# ML estimates for possibly hypothetical materials

C4Br2N4O3 [P-1] by ML-r²SCAN+rVV10 -> hole effective mass 5 m_e
titanium oxyfluoride [C2/m] by ML-r²SCAN+U+rVV10 -> hole effective mass 5 m_e
BaReO4F [Pmn21] by ML-DFT (r2SCAN) -> hole effective mass 11 m_e
Tl3YF6 [Fm-3m] by ML-DFT (r2SCAN) -> hole effective mass 1.7 m_e
Na2Sc2TeSe3 [P3m1] by ML-DFT (r2SCAN) -> hole effective mass 0.5 m_e
LiCaRhF6 [F-43m] by ML-DFT (r2SCAN) -> hole effective mass 18 m_e
Na3H2Cl3 [C2/m] by ML-r²SCAN+rVV10 -> hole effective mass 4 m_e
Na5YPu2CoWO12 [P2_1] by ML-r²SCAN+U -> hole effective mass 14 m_e
FrCs3V4O4F16 [C2/c] by ML-DFT (r2SCAN) -> hole effective mass 35 m_e
BaZn2AgF8 [P-1] by ML-DFT (r2SCAN) -> hole effective mass 9 m_e
LiYGeS4 [P2_1] by ML-r²SCAN+rVV10 -> hole effective mass 1.1 m_e
Sc4Ti4Cu2O17 [P-1] by ML-r²SCAN+U -> hole effective mass 4 m_e
Cd3Te2Cl2 [C2/c] by ML-r²SCAN+rVV10 -> hole effective mass 0.8 m_e
KCl [Pm-3m] by ML-r²SCAN+rVV10 -> hole effective mass 1.6 m_e
La2Bi2SeO5 [P-1] by ML-DFT (r2SCAN) -> hole effective mass 1.5 m_e
K3Li3Sb2O16 [Cmme] by ML-DFT (r2SCAN) -> hole effective mass 7 m_e
C10H8Br2N2Pb [P-1] by ML-r²SCAN+rVV10 -> hole effective mass 3 m_e
LaB3O6 [Pca21] by ML-DFT (r2SCAN) -> hole effective mass 5 m_e
CsRbBa2Y2Cl12 [P1] by ML-r²SCAN+rVV10 -> hole effective mass 10 m_e
Mn3CrP6W2O24 [P1] by ML-r²SCAN+U -> hole effective mass 17 m_e
Na2Ga3CuO4 [C2/m] by ML-DFT (r2SCAN) -> hole effective mass 1.2 m_e
Ba2VO4Cl [Pbcm] by ML-DFT (r2SCAN) -> hole effective mass 4 m_e
Na5F4Cl [C2/m] by ML-r²SCAN+rVV10 -> hole effective mass 5 m_e
AlSb6Te22As9 [P21] by ML-r²SCAN+rVV10 -> hole effective mass 0.7 m_e
In3SeF7 [P3m1] by ML-r²SCAN+rVV10 -> hole effective mass 6 m_e
RaHgP2O7 [P-1] by ML-DFT (r2SCAN) -> hole effective mass 3 m_e
Mg2In2SeS4 [P-3m1] by ML-r²SCAN+rVV10 -> hole effective mass 1.7 m_e
RbAsFS3 [P1] by ML-DFT (r2SCAN) -> hole effective mass 2.8 m_e
In2Hf2O7 [Cm] by ML-r²SCAN+U -> hole effective mass 3 m_e
YPSe4 [I4_1/acd] by ML-DFT (r2SCAN) -> hole effective mass 1.4 m_e
Cs2PtSe2 [Ibam] by ML-r²SCAN+rVV10 -> hole effective mass 1.4 m_e
Ba4Eu4Mg3PdO15 [P63mc] by ML-DFT (r2SCAN) -> hole effective mass 11 m_e